Estimates, from a fitted model

# ML-estimated highest phonon frequency [cm-1]; ML-estimated Debye temperature [K]; ML-estimated atomic volume [Å³]; ML-estimated shear modulus [GPa]; ML-estimated Young modulus [GPa]
Ce0.1Nd1.9CuO4, 549 402 13.34 69 182
Mg<sub>2</sub>As<sub>1.86</sub>P<sub>0.14</sub>O<sub>7</sub>, 1069 538 11.71 54 141
Br<sub>2</sub>Mo<sub>2</sub>N<sub>8</sub>Sr<sub>7</sub>, 936 285 20.3 29.3 74
Ho<sub>2</sub>OS<sub>2</sub>, 484 308 19.08 47.3 122
Ba11C2N10 (P42/mnm), 1526 192 23.0 15.9 41.1
Sr<sub>2</sub>Mg<sub>0.8</sub>Zn<sub>0.2</sub>Si<sub>2</sub>O<sub>7</sub>, 1025 503 13.82 47.4 120
P<sub>4</sub>Se<sub>3</sub>, 507 159 26.2 6.5 16.1
CuGdSb<sub>2</sub>, 184 210 22.8 28.7 74
CuSi<sub>2</sub>, 430 475 15.55 54 140
Cl<sub>6</sub>InLiRb<sub>2</sub> (R-3m, No. 166), 323 203 26.5 10.9 27.5
Cs2TeO2I4 (Pbcn), 636 101 37.5 5.3 13.5
BeH<sub>9</sub>Re, 2519 319 8.87 12.9 31.6
AsCsGe, 262 180 32.4 14.2 36.1
CoSn2TeSe4, 228 183 25.3 17.2 44.3
In<sub>2</sub>Nd<sub>6</sub>S<sub>13</sub>Sr, 348 282 23.0 33.6 85
Bi<sub>2</sub>MnS<sub>4</sub>, 300 190 24.1 17.5 43.4
Co<sub>4</sub>Mo, 281 465 11.71 97 268
K<sub>3</sub>Mo<sub>2</sub>O<sub>9</sub>Y, 935 301 17.04 19.8 49.8
MgSe<sub>10</sub>Y<sub>6</sub>, 265 251 25.7 26.3 68
Bi2MoO10Sb2 (C2/c), 887 309 13.73 41.8 104
HfMoO<sub>10</sub>Rh<sub>2</sub>Si, 960 450 11.31 72 189
Ge<sub>3</sub>HO, 1556 256 17.55 17.8 43.7
NiSbTe<sub>3</sub>, 212 173 26.0 19.5 51
CuMgS<sub>2</sub>, 380 317 19.04 21.8 58
Ca<sub>0.92</sub>Sr<sub>0.08</sub>CuO<sub>2</sub>, 593 467 12.15 65 167
Cs<sub>2</sub>Ni<sub>3</sub>S<sub>4</sub> (Ibam, No. 72), 408 181 24.4 11.5 29.9
GaSb<sub>0.87</sub>P<sub>0.13</sub> (F-43m, No. 216), 327 282 27.2 35.7 86
TiFeBi₀.₆₉Sm₀.₃₁PbO₆, 720 338 12.74 49.5 125
CuCSeN, 2189 217 18.89 14.4 39.0
OScTi, 461 538 13.44 78 203
CrO<sub>4</sub>Te, 807 478 11.66 79 196
ZnCoSb, 242 320 17.10 50.1 131